None of the values below was calculated or measured; each is a machine-learned estimate of what the named method would yield. Some random noise has been added.

With ML-predicted r2SCAN+rVV10, the work of separation (relaxed separated slabs minus the joined interface, per unit area, with the impurity on its preferred side) for Au(111) in contact with Pt-ended PtCoO2(0001) (delafossite structure) across an interface containing B at 3/4 monolayer coverage (remark: this method has passed no lab check, and failed one on pairs that react) is 2.30 J/m2.
Here the relaxed film-substrate work of separation for the interface between Cu(001) and Sr-ended SrMoO3(001) (cubic perovskite structure) containing N at 0.85 monolayer coverage (remark: not checked against measurements) is given by ML-predicted r2SCAN as 0.11 J/m2.
The relaxed work of separation that ML-predicted r2SCAN+rVV10 assigns to In(101) deposited over F impurities at 4.3e14 cm⁻² on B-ended VB2(0001) (aluminium diboride structure) (remark: this method has passed no lab check, and failed one on pairs that react) is 1.95 J/m2.
We consider In(101) on Al-ended Ta2AlC(0001) (211 MAX structure) with 2.0 atoms/nm² of Cr trapped beneath the film (remark: not checked against measurements), for which the ML-predicted r2SCAN relaxed adhesion energy (work per area to split the interface, minimized over which surface keeps the impurity) is about 1.54 J/m2.
In the case of Pt(111) bonded to RuO2(100) (rutile structure) with 8.7 atoms of H per square nanometre in between (remark: this method has passed no lab check, and failed one on pairs that react), the relaxed separation work (lower of the values for leaving the impurity on the film or on the substrate) from ML-predicted r2SCAN+rVV10 is about 1.6 J/m2.
For the Ag(001)/Mo2C(111) (ζ-Fe2N structure) interface with S at 7.1 atoms per nm² (remark: not checked against measurements), we find the ML-predicted r2SCAN film-substrate work of separation (including relaxation, with the impurity remaining on the surface where it is more stable) to be about 0.80 J/m².
ML-predicted r2SCAN | the Au(001)-on-LiTaO3(10-10) (lithium niobate structure) interface carrying 0.41 ML of Cr (remark: not checked against measurements) | relaxed interfacial work of separation | 0.5 J/m2
